Machine-learning estimates, not calculations

We ran ML-predicted r2SCAN+rVV10 on P4/nmm NdOCl(001) on Pm-3m TlBr(110) and found that its interface separation energy is 0.28 J/m^2.

When PtCoO₂(0001) (R3̄m) on a MoSi₂(101) (I4/mmm) substrate is calculated with ML-predicted r2SCAN+rVV10, the interface separation energy is 5.85 J/m^2.

When Cu₃Ge(001) (Pmmn) on a HoMg(100) (Pm3̄m) substrate is calculated with ML-predicted r2SCAN+rVV10, the interface separation energy is 2.73 J/m^2.

We ran ML-predicted r2SCAN+rVV10 on Fm-3m Cu(100) on Cmcm ScSi(001) and found that its interface separation energy is 2.74 J/m^2.

When K(111) (Im3̄m) on an YCo₅(101̄0) (P6/mmm) substrate is calculated with ML-predicted r2SCAN+rVV10, the interface separation energy is 1.43 J/m^2.

When WC(101̄0) (P6̄m2) on a CaHBr(001) (P4/nmm) substrate is calculated with ML-predicted r2SCAN+rVV10 (remark: this method failed a lab check: work of separation), the interface separation energy is 0.28 J/m^2.

When PtSb(101̄0) (P6₃/mmc) on a Ta₂Se₃(101̄) (P2₁/m) substrate is calculated with ML-predicted r2SCAN+rVV10, the interface separation energy is 0.54 J/m^2.

When diamond-type C(001) covered by Ni(001) is calculated with ML-predicted r2SCAN+rVV10 (remark: this method failed its lab check), the work of interfacial separation per unit area is 3.68 J/m^2.

We ran ML-predicted r2SCAN+rVV10 on SrMg₂Sb₂(0001) (P3̄m1) on a Cu₂CdGeSe₄(001) (I4̄2m) substrate and found that its interface separation energy is 0.71 J/m^2.

When MoP(0001) (P6̄m2) on a CuS(0001) (P6₃/mmc) substrate is calculated with ML-predicted r2SCAN+rVV10, the interface separation energy is 4.31 J/m^2.

We ran ML-predicted r2SCAN+rVV10 on R-3m Ca2AsI(0001) on F-43m InP(111)B and found that its interface separation energy is 0.27 J/m^2.

We ran ML-predicted r2SCAN+rVV10 on Tc(0001) (P6₃/mmc) on a Pt₃Ge(101) (I4/mcm) substrate and found that its interface separation energy is 4.59 J/m^2.

We ran ML-predicted r2SCAN+rVV10 on Bi₂SiO₅(110) (Cmc2₁) on a TiO₂(112) (I4₁/amd) substrate and found that its interface separation energy is 0.56 J/m^2.

When Nb₃B₂(100) (P4/mbm) on a CdSnP₂(101) (I4̄2d) substrate is calculated with ML-predicted r2SCAN+rVV10 (remark: this method failed a lab check: work of separation), the interface separation energy is 2.93 J/m^2.

We ran ML-predicted r2SCAN+rVV10 on SiC₂N₄(110) (Pn3̄m) on a CuAlS₂(110) (I4̄2d) substrate and found that its interface separation energy is 0.45 J/m^2.

When P63/mmc Zn(10-10) on Fm-3m LiBr(100) is calculated with ML-predicted r2SCAN+rVV10 (remark: this method failed a lab check: work of separation), the interface separation energy is 0.34 J/m^2.

We ran ML-predicted r2SCAN+rVV10 on Cu₃Al(100) (Pmmn) on a GeO₂(011̄1) (P3₁21) substrate (remark: this method failed a lab check: work of separation) and found that its interface separation energy is 2.32 J/m^2.

When Fm-3m HfC(100) on Pm-3m MgAg(111) is calculated with ML-predicted r2SCAN+rVV10, the interface separation energy is 1.87 J/m^2.

We ran ML-predicted r2SCAN+rVV10 on Pnma Ir2Si(001) on P4/nmm WO3(001) (remark: this method failed a lab check: work of separation) and found that its interface separation energy is 0.94 J/m^2.

When Im-3m Nb(110) on C2/m TaTe2(20-1) is calculated with ML-predicted r2SCAN+rVV10, the interface separation energy is 1.81 J/m^2.

We ran ML-predicted r2SCAN+rVV10 on C49-type TiSi₂(111) covered by Tl(0001) (remark: this method has passed no lab check, and failed one on pairs that react) and found that its work of interfacial separation per unit area is 1.15 J/m^2.

We ran ML-predicted r2SCAN+rVV10 on Cs(100) (Im3̄m) on a NaHoS₂(101̄4) (R3̄m) substrate (remark: this method failed a lab check: work of separation) and found that its interface separation energy is 0.58 J/m^2.

When Pnnm FeP2(101) on Fd-3m ZnCr2O4(100) is calculated with ML-predicted r2SCAN+rVV10, the interface separation energy is 2.13 J/m^2.

When Pb(111) (Fm3̄m) on a RuAl(111) (Pm3̄m) substrate is calculated with ML-predicted r2SCAN+rVV10, the interface separation energy is 2.91 J/m^2.